# Output of a DFT surrogate for materials that may not exist (not calculations)

| formula | space group | case | method | remark | result |
|---|---|---|---|---|---|
| cubic copper disulfide (100)/rhombohedral NaScO₂ (10-14) | - | - | ML-r²SCAN+rVV10 with HSE06 band edges | this method failed a lab check | n-type barrier height 4.61 eV |
| ordered CsBr₀.₅Cl₂.₅ (11-20) | R-3m | - | ML-r²SCAN+rVV10 | - | valence band maximum below the vacuum level 6.54 eV |
| CaMgPdAg | F-43m | - | ML-DFT (r2SCAN) | - | shear modulus μ 19.3 GPa |
| Pnma Sb2S3(100) on P63/mmc WS2(0001) | - | - | ML-r²SCAN+rVV10 with HSE06 band edges | - | band offset VBM(Sb₂S₃) − VBM(WS₂) -0.33 eV |
| GdInO₂ (10-1) | C2/m | - | ML-RPBE | - | E_ads(N) from RPBE 1.18 eV |
| Rh | Fm-3m | isolated Mg solute atom | ML-DFT (r2SCAN) | - | solution energy relative to the elemental solute -0.83 eV |
| ordered In₀.₅Al₀.₅Sb | R3m | Sn dopant on a Sb site | ML-r²SCAN+rVV10 with HSE06 band edges | further charges may be stable | (0/-1) acceptor level above the valence band 0.06 eV |
| Hf₂BeB₃ | Fmmm | - | ML-DFT (r2SCAN) | - | predicted E_gap 0.00 eV |
| Na₂AgAsO₄ (101) | C2/c | from the bulk band edges | ML-hybrid DFT (HSE06) | - | valence band maximum below the vacuum level 5.72 eV |
| amorphous Ta92Nb8 oxynitride with 35% N | - | - | ML-r²SCAN with HSE06's shift | a learned potential made the glass; this method failed a lab check | predicted band gap energy by the Tauc method 3.33 eV |
| HfNbMo (110) | I4mm | - | ML-DFT (r2SCAN) | - | electron work function 4.43 eV |
| V₂Ga₂Se | R-3m | - | ML-DFT (r2SCAN) | - | B_0 75 GPa |
| R-3m Ti5Al2C3(0001) on I4mm Pb2ZrTiO6(110) [perovskite (100)] | - | - | ML-r²SCAN+rVV10 with HSE06 band edges | this method failed a lab check | n-type barrier height 0.27 eV |
| Pnma SrZrO3(101) on P4mm PbTiO3(100) | - | - | ML-r²SCAN+rVV10 with HSE06 band edges | - | band offset VBM(SrZrO₃) − VBM(PbTiO₃) -1.15 eV |
| CdBeS₂ | Pna2₁ | - | ML-r²SCAN+rVV10 | - | shear modulus μ 34.9 GPa |
| YTi3Ga6 | P-1 | - | ML-hybrid DFT (HSE06) | - | predicted E_gap 0.00 eV |
| YLaPtAg | F-43m | - | ML-DFT (r2SCAN) | - | shear modulus μ 22.5 GPa |
| Al₂SiO₄ | Fd-3m | - | ML-hybrid DFT (HSE06) | - | predicted E_gap 3.29 eV |
| SrNb₂As₄ | P2₁/c | - | ML-hybrid DFT (HSE06) | - | predicted E_gap 0.00 eV |
| RaCa₇Al₁₂O₂₄S₂ | R3m | - | ML-DFT (r2SCAN) | - | predicted E_gap 3.81 eV |
| bcc Cr | - | isolated Si solute atom | ML-DFT (r2SCAN) | - | solution energy relative to the elemental solute -0.51 eV |
| Al₀.₅₆₂₅Ga₀.₄₃₇₅Sb/InAs₀.₈₁₂₅P₀.₁₈₇₅ heterojunction, pseudomorphic on InP(110) | - | - | ML-HSE06 with spin–orbit coupling | this method failed a lab check | band offset CBM(InAs₀.₈₁₂₅P₀.₁₈₇₅) − CBM(Al₀.₅₆₂₅Ga₀.₄₃₇₅Sb) -0.75 eV |
| Al0.1875Ga0.8125As0.0625Sb0.9375/Al0.4375Ga0.5625As0.25Sb0.75 on Al0.625Ga0.375Sb(001) | - | - | ML-HSE06 with spin–orbit coupling | this method failed a lab check | band offset CBM(Al₀.₄₃₇₅Ga₀.₅₆₂₅As₀.₂₅Sb₀.₇₅) − CBM(Al₀.₁₈₇₅Ga₀.₈₁₂₅As₀.₀₆₂₅Sb₀.₉₃₇₅) 0.09 eV |
| CsTlZrTe₂Se (100) | P2₁/c | - | ML-DFT (r2SCAN) | - | surface energy per unit area 0.11 J m-2 |